Estimates for ideal, clean interfaces

Calculations on Nb2Se3(10-1) on La2O2Te(101) with ML-predicted r2SCAN+rVV10 (remark: this method failed a lab check: work of separation) yield a separation work of 0.6 J m-2. With ML-predicted r2SCAN+rVV10, we obtain for CsCl(100) on K2SiF6(110) a separation work of 0.3 J m-2.